Ga$_{4}$Mg$_{4}$Ba$_{3}$ (Immm) was studied in ML-vdW-DF3-opt2, where its predicted energy gap equals 0.00 eV.
Within ML-r²SCAN+U, VMn$_{7}$O$_{8}$ (P4/mmm) is found to have a formation energy of -1.99 eV/atom.
Within ML-DFT (r2SCAN), a Hf$_{5}$Si$_{3}$/GaN(000$\bar{1}$) Schottky junction is found to have an interfacial energy of 0.31 J/m².
Within ML-r²SCAN+rVV10 with HSE06 band edges, Nb$_{3}$Pt(111) on a PbTe(110) substrate (remark: this method failed a lab check) is found to have a Schottky barrier height for electrons of -0.15 eV.
A neutral Ti-site vacancy in Sr$_{2}$TiO$_{4}$ (strontium orthotitanate) (P2$_{1}$/c) (Ti-rich) was studied in ML-DFT (r2SCAN), where its defect formation energy equals 13.13 eV.
Within ML-r²SCAN+rVV10, the (010) surface of Sb6Se3Br8F4 (P21) (from the bulk band edges) is found to have an ionization potential (IP) of 6.54 eV.
A Te-site vacancy in YTlTe$_{2}$ (R$\bar{3}$m) was studied in ML-hybrid DFT (HSE06) (remark: further charges may be stable), where its trap level E$_{t}$ − E$_{v}$ (+1/0) equals 0.40 eV.
Sr2AuIn (P6/mmm) was studied in ML-DFT (r2SCAN), where its Drude plasma energy ħΩ_p equals 3.64 eV.
PdPu$_{2}$La$_{10}$S$_{23}$ (I422) was studied in ML-DFT (r2SCAN), where its m$_{h}$ equals 2.81 m₀.
The (112) facet of RhLaC$_{2}$ (P4$_{1}$) was studied in ML-DFT (r2SCAN), where its workfunction equals 3.20 eV.
The (112) facet of SbIr$_{5}$Si (P4/mmm) was studied in ML-DFT (r2SCAN), where its workfunction equals 5.05 eV.
RaAg2GeS4 (I222) was studied in ML-DFT (r2SCAN), where its ion-clamped dielectric constant (r²SCAN) equals 5.73.
Cu(001) on a W5Si3-type Mo$_{5}$Si$_{3}$(101) substrate was studied in ML-r²SCAN+rVV10 (remark: this method failed a lab check), where its interfacial work of separation equals 3.55 J/m².
Within ML-r²SCAN+U+rVV10, Ce5C2Br9 (R-3m) is found to have a m$_{h}$ of 18.6 m₀.
Li$_{4}$K$_{2}$SbAs (Pmm2) was studied in ML-DFT (r2SCAN), where its modulus of rigidity equals 13.2 GPa.
C$_{10}$H$_{4}$N$_{4}$Y$_{4}$ (P2$_{1}$/c) was studied in ML-r²SCAN+rVV10, where its m$_{h}$ equals 1.41 m₀.